In place of calculations or measurements, all entries below give a machine-learned model's estimate of what the named method would yield. Some random noise has been added.

Using surrogate r2SCAN meta-GGA, we find that the interface segregation energy (referenced to the dopant inside the semiconductor, negative if the best interface site attracts it) for one nickel atom in an interstitial position at the interface of Ca on Si (001) (remark: an idealized interface) is -0.92 eV.
Surrogate r2SCAN meta-GGA predicts the dopant segregation energy (positive if the dopant prefers the semiconductor interior to every interface site) for a substitutional nitrogen atom located at the Ge (111)/ZrSi boundary (remark: an idealized interface) to be about -3.4 eV.
For one tellurium atom in place of a host Ge atom at the boundary between Ge (110) and a film of Ni₂Si (remark: an idealized interface), we find the surrogate r2SCAN meta-GGA dopant segregation energy to be -2.6 eV.
What does surrogate r2SCAN meta-GGA give for the bulk-to-interface transfer energy (dopant energy at the best interface site minus that in the semiconductor) of the Nb₃Ge/Si (001) heterointerface hosting a single selenium atom replacing Si (remark: an idealized interface)? about -1.31 eV.
The segregation energy (best interface site versus semiconductor bulk, negative values favour pile-up) obtained with surrogate r2SCAN meta-GGA for the Ta₂Ni/Si (001) heterointerface hosting an interstitial manganese atom (remark: an idealized interface) is about -3.7 eV.
For the phosphorus-on-Si substitution sitting between the Rh₂Ge film and the Si (001) surface (remark: an idealized interface), the segregation energy (final minus initial energy as the dopant leaves the semiconductor interior for the best interface site) at the surrogate r2SCAN meta-GGA level of theory is -1.3 eV.
Going by surrogate r2SCAN meta-GGA, the interface segregation energy for phosphorus on a host lattice site at the buried interface of Nb-covered SiGe (110) (remark: an idealized interface) should be -1.6 eV.
Property: interfacial dopant segregation energy; system: the Au/SiGe (001) interface with aluminum on the Si sublattice (remark: an idealized interface); surrogate r2SCAN meta-GGA value: about -0.27 eV.
